R-3c AlF3(01-12) on Fd-3m Si(100), fit 3 was studied in ML-r2SCAN+rVV10 with HSE06 band edges, where its hole barrier from AlF3 into Si equals -7.1 eV.